Neural-network predictions:

Crystal, Symmetry, Functional, Result
intermetallic HfRh₅Al₄, P4/mmm, ML-r2SCAN, reflectance at a wavelength of 550 nm 49 %
Ti₂TlInSn₂SeO₁₂, C2/c, ML-HSE06, estimated direct gap Eg^dir 3.2 eV